Surrogate-model predictions for known or invented materials (not calculations):

Q: What does ML-r2SCAN meta-GGA give for LiSi₂N₃ (space group Cc, monoclinic)?
A: The hole Frohlich coupling is 2.3.

Q: What does ML-r2SCAN meta-GGA give for Zn2PdCO6 (space group C2/m)?
A: The hole Frohlich coupling is 3.0.

Task: estimate the ML-r2SCAN meta-GGA result for Zr₃Zn₂O₈ (space group C2/m, monoclinic).
Answer: hole Frohlich coupling 4

Task: estimate the ML-r2SCAN meta-GGA result for RaCaC₂O₆ (space group P321, trigonal).
Answer: hole Frohlich coupling 8

Task: estimate the ML-r2SCAN+rVV10 and r2SCAN result for BiCeLi₂Se₄ (space group P2/m, monoclinic).
Answer: hole Frohlich coupling 7

Q: What does ML-r2SCAN+rVV10 and r2SCAN give for InMgAsTe (space group P1̄, triclinic)?
A: The hole Frohlich coupling is 0.6.

Task: estimate the ML-r2SCAN meta-GGA result for Zr₂Li₆O₇ (space group C2/c, monoclinic).
Answer: hole Frohlich coupling 5

Task: estimate the ML-r2SCAN meta-GGA result for GaZn₂AsO₆ (space group R3, rhombohedral).
Answer: hole Frohlich coupling 5

Q: What does ML-r2SCAN+rVV10 and r2SCAN give for C₆H₄O₂NBr (space group P1̄, triclinic)?
A: The hole Frohlich coupling is 4.

Task: estimate the ML-r2SCAN meta-GGA result for BaSeO₄ (barium selenate) (space group Cmce, orthorhombic).
Answer: hole Frohlich coupling 11

Task: estimate the ML-r2SCAN+rVV10 and r2SCAN result for Bi₂Si₃O₉ (space group P6₃/m, hexagonal).
Answer: hole Frohlich coupling 4

Q: What does ML-r2SCAN meta-GGA give for SiAs₂ (silicon diarsenide) (space group C2/c, monoclinic)?
A: The hole Frohlich coupling is 0.04.

Q: What does ML-r2SCAN meta-GGA give for Hg₂CaO₆Se (space group Cm, monoclinic)?
A: The hole Frohlich coupling is 6.

Q: What does ML-r2SCAN+rVV10 and r2SCAN give for Cd₂Zn₂BeRb₂S₆ (space group I4̄3m, cubic)?
A: The hole Frohlich coupling is 2.6.

Task: estimate the ML-r2SCAN+rVV10 and r2SCAN result for CsLaMgTe3 (space group P2/c).
Answer: hole Frohlich coupling 2.7

Task: estimate the ML-r2SCAN meta-GGA result for Al2SiO5 (space group Imm2).
Answer: hole Frohlich coupling 5